# Approximate values from a learned model (not simulated directly)

Crystal; Functional; Predicted band gap of Al0.0625Ga0.9375As0.8125Sb0.1875 [eV]
Al0.0625Ga0.9375As0.8125Sb0.1875/Al0.125Ga0.875As on GaAs(001); ML-HSE06 + SOC; 1.09